Q: What does an ML model of the study of a defect (r2SCAN, against HSE06's band edges, with one trapped carrier's self-interaction removed) give for Li on Mg's site in MgZnTe2 [I-42d] (remark: further charges may be stable)?
A: The energy of formation of the defect with the Fermi energy at the gap centre, in the growth limit that favours it is -0.08 eV.

Q: What does ML-r2SCAN+D3 give for amorphous SiTeSe (atomic ratio Si:Te:Se = 26:34:40) (remark: a learned potential made the glass)?
A: The predicted band gap (tail states excluded) is 1.64 eV.

Q: What does ML-r2SCAN+rVV10 give for monoclinic Cu₂SiS₃(010)/cubic LaRh₂(110) (remark: this method failed a lab check)?
A: The separation work is 2.38 J m-2.

Q: What does an ML model of a learned potential give for amorphous Al–Si–La–O–N (25.4 at.% Al, 15 at.% Si, 1.2 at.% La, 35 at.% O and 23.3 at.% N)?
A: The mass density (ρ) is 3.07 g/cm^3.

Task: estimate the ML-r2SCAN with HSE06 band edges result for NbAu2 on ZnO(10-10) (remark: this method failed a lab check).
Answer: n-type barrier height -0.19 eV

Task: estimate the ML-DFT-HSE06 result for SrAl₂Ge₂Bi₂O₁₁ [R3̄].
Answer: predicted E_gap 4.87 eV

Q: What does ML-r2SCAN with HSE06 band edges give for HfOs/Ge(100) (remark: this method failed a lab check)?
A: The n-type barrier height is 0.43 eV.

Q: What does ML-DFT-r2SCAN give for a Ca₉Pd(011̄2) slab [R3̄]?
A: The specific surface energy is 0.50 J m-2.

Q: What does ML-r2SCAN, quasi-harmonic to first order give for Sc₄TiS₈ [R3̄m]?
A: The mean linear thermal expansion coefficient at 300 K from r2SCAN is 16.6 ppm/°C.

Q: What does ML-r2SCAN+rVV10 with HSE06 band edges give for an InSe(0001) (P6̄m2)/tetragonal BaCu₂O₂(112) heterostructure, coincidence cell 2?
A: The valence band discontinuity ΔEv (positive if higher in the film) is -0.30 eV.

Q: What does ML-r2SCAN+rVV10 give for orthorhombic Ru₂Si(010)/cubic BaZrO₃(100), coincidence cell 3 (remark: this method failed a lab check)?
A: The separation work is 1.49 J m-2.

Q: What does ML-r2SCAN+rVV10 give for Au(001) on top of MgTiO₃(0001) (ilmenite structure) (remark: this method failed a lab check)?
A: The ideal work of separation (W_sep) is 0.77 J m-2.

Task: estimate the ML-DFT-r2SCAN result for Al₃O₄ [P1].
Answer: G-modulus 102 GPa

Task: estimate the ML-r2SCAN+rVV10 result for YbCuAg₃SnI₈ [C2/m].
Answer: effective mass of electrons 0.50 m₀

Q: What does ML-DFT-r2SCAN give for amorphous In–Zn–O (26.5 at.% In, 16.9 at.% Zn and 56.6 at.% O) (remark: a learned potential made the glass)?
A: The low-frequency dielectric constant is 15.0.

Task: estimate the ML-DFT-r2SCAN result for BaSr₄Ti₈Te₃O₂₄ [Pmmm].
Answer: predicted E_gap 0.32 eV